Machine-learning estimates, not calculations

formula  functional  remark  result
cubic LaNi2(100)/rhombohedral Sb(0001) stack  ML-predicted r²SCAN+rVV10  -  work of separation per unit area 1.77 J/m²
Fm-3m Ac(111) on P4mm PbTiO3(100)  ML-predicted r²SCAN+rVV10  this method failed a lab check: work of separation  work of separation per unit area 2.24 J/m²
bcc Li(110)/orthorhombic RuGa2(001) stack  ML-predicted r²SCAN+rVV10  this method failed a lab check: work of separation  work of separation per unit area 2.26 J/m²
cubic ZrRh3(100)/tetragonal Ba3TiS5(001) stack  ML-predicted r²SCAN+rVV10  this method failed a lab check: work of separation  work of separation per unit area 1.54 J/m²
Pm-3m PrCd(110) on Pnma SrTa2O6(001)  ML-predicted r²SCAN+rVV10  this method failed a lab check: work of separation  work of separation per unit area 1.43 J/m²
Mo(110) deposited on WB(110)  ML-predicted r²SCAN+rVV10  this method has passed no lab check, and failed one on pairs that react  interface separation energy 4.61 J/m²
Au(001) deposited on V-terminated V2AlC(0001)  ML-predicted r²SCAN+rVV10  this method has passed no lab check, and failed one on pairs that react  interface separation energy 4.11 J/m²
B2 VTc(110)/cubic HoTe(100) stack  ML-predicted r²SCAN+rVV10  -  work of separation per unit area 2.36 J/m²
Na(110) on GeO2(101) (rutile structure)  ML-predicted r²SCAN+rVV10  this method failed a lab check: a work of adhesion's change between two substrates  interface separation energy 2.66 J/m²
Pm-3m HoMg(110) on Cmcm Nb2B3(010)  ML-predicted r²SCAN+rVV10  -  work of separation per unit area 3.17 J/m²
Pmmn Cu3Sn(001) on P-3m1 ZrSe2(0001)  ML-predicted r²SCAN+rVV10  this method failed a lab check: work of separation  work of separation per unit area 0.45 J/m²
W(110) on BeO(11−20) (wurtzite structure)  ML-predicted r²SCAN+rVV10  this method failed a lab check: a work of adhesion's change between two substrates  interface separation energy 1.37 J/m²
tetragonal Hf3Si2(110)/bcc Mo(110) stack  ML-predicted r²SCAN+rVV10  -  work of separation per unit area 5.04 J/m²
cubic Laves phase ScNi2(111)/cubic GaSb(110) stack  ML-predicted r²SCAN+rVV10  this method failed a lab check: work of separation  work of separation per unit area 2.32 J/m²
monoclinic Pd5B2(100)/hexagonal C(0001) stack  ML-predicted r²SCAN+rVV10  -  work of separation per unit area 0.79 J/m²
P6/mmm YGa2(0001) on Fm-3m Al(100)  ML-predicted r²SCAN+rVV10  -  work of separation per unit area 2.39 J/m²